Predictions of a model fitted to DFT for possibly hypothetical materials

When monolayer SnO on ZrTe2 is calculated with ML-r2SCAN+rVV10, the unrelaxed work of adhesion is 0.21 J/m². We ran ML-r2SCAN+rVV10 on a Ru(101̄0) contact to monolayer antimonene and found that its unrelaxed work of adhesion is 3.65 J/m². When a Cu₃Au(111) contact to monolayer BiOI is calculated with ML-r2SCAN+rVV10, the unrelaxed work of adhesion is 0.47 J/m². When monolayer BiOCl on graphite is calculated with ML-r2SCAN+rVV10, the unrelaxed work of adhesion is 0.25 J/m². When monolayer WSi2N4 on Pb(111) is calculated with ML-r2SCAN+rVV10, the unrelaxed work of adhesion is 0.31 J/m². We ran ML-r2SCAN+rVV10 on a Ni(111) contact to monolayer SnS and found that its unrelaxed work of adhesion is 1.68 J/m². We ran ML-r2SCAN+rVV10 on a Ti₃C₂Cl₂ contact to monolayer α-In₂Se₃ (octahedral In down) and found that its unrelaxed work of adhesion is 0.25 J/m². We ran ML-r2SCAN+rVV10 on a ZrTe₂ contact to monolayer HfSe₂ and found that its unrelaxed work of adhesion is 0.24 J/m². We ran ML-r2SCAN+rVV10 on a ZrTe₂ contact to monolayer Bi₂Te₃ and found that its unrelaxed work of adhesion is 0.25 J/m². We ran ML-r2SCAN+rVV10 on a Tl(0001) contact to monolayer SnS and found that its unrelaxed work of adhesion is 0.49 J/m². When monolayer GaS on Ir(100) is calculated with ML-r2SCAN+rVV10, the unrelaxed work of adhesion is 1.44 J/m². When a Mg(101̄0) contact to monolayer PbI₂ is calculated with ML-r2SCAN+rVV10, the unrelaxed work of adhesion is 0.21 J/m². When a Ti(101̄1) contact to monolayer MoSe₂ is calculated with ML-r2SCAN+rVV10, the unrelaxed work of adhesion is 2.52 J/m². When a CoSi₂(110) contact to monolayer SnSe₂ is calculated with ML-r2SCAN+rVV10, the unrelaxed work of adhesion is 3.51 J/m². When a VS₂ contact to monolayer GaSe is calculated with ML-r2SCAN+rVV10, the unrelaxed work of adhesion is 0.27 J/m². We ran ML-r2SCAN+rVV10 on a Sb(011̄2) contact to monolayer WSSe (Se side down) and found that its unrelaxed work of adhesion is 0.35 J/m².